Q: What does ML-r2SCAN+rVV10 give for orthorhombic Ra$_4$ScAg$_3$Te$_6$ (space group Pmmm, #47)?
A: The formation energy is -1.3 eV/atom.

Task: estimate the ML-HSE06 + spin-orbit coupling result for the junction between Ga$_{0.0625}$Al$_{0.9375}$P and In$_{0.0625}$Ga$_{0.9375}$As$_{0.4375}$P$_{0.5625}$ on a (001) InP substrate (remark: this method failed a lab check).
Answer: electron barrier from the first layer into the second 0.2 eV

Task: estimate the ML-r2SCAN+rVV10 result for Ta$_2$O$_5$-Al$_2$O$_3$-SiO$_2$ glass (23 mol% SiO$_2$ and 21.2 mol% Al$_2$O$_3$, balance Ta$_2$O$_5$) (remark: a learned potential made the glass).
Answer: formation energy -3.0 eV/atom

Task: estimate the ML model of a dielectric-dependent hybrid + spin-orbit coupling result for the junction between CaSnO$_3$ and YInO$_3$ on a (001) PrScO$_3$ substrate (remark: this method failed a lab check).
Answer: hole barrier from the first layer into the second -0.9 eV

Task: estimate the ML-r2SCAN+rVV10 with HSE06 band edges result for a Be(0001) [P6$_3$/mmc] contact on BaAgP(10$\bar{1}$0) [P6$_3$/mmc] (remark: this method failed a lab check).
Answer: electron barrier 0.8 eV

Q: What does ML-DFT-r2SCAN give for rhombohedral Dy$_5$S$_4$ (space group R$\bar{3}$m, #166)?
A: The bulk modulus is 85 GPa.

Q: What does ML-r2SCAN with HSE06 band edges give for Se-site Cs in tetragonal CuBSe$_2$ (space group I$\bar{4}$2d, #122) (defect formation energy minimized over growth conditions) (remark: further charges may be stable)?
A: The formation energy with Fermi level in mid gap is 4.7 eV.

Q: What does ML-DFT-r2SCAN give for trigonal PrEu$_2$O$_3$ (10$\bar{1}$2) (space group P$\bar{3}$m1, #164)?
A: The surface energy is 0.8 J/m2.